A fitted model's guesses for known or invented materials (not simulated directly):

When SnSr8 [I4/mmm] is calculated with ML-r²SCAN, the imaginary part of the interband dielectric function at 5 eV is 1.98.
We ran ML-r²SCAN on Rh$_6$ZrSi$_5$ [Cmmm] and found that its imaginary part of the interband dielectric function at 5 eV is 9.6.